Compound	Symmetry	System	Functional	Coherence contribution to lattice thermal conductivity in percent
monoclinic Cu2GeHgS3Se	Cm	at 300 K	ML-DFT (r2SCAN)	6.4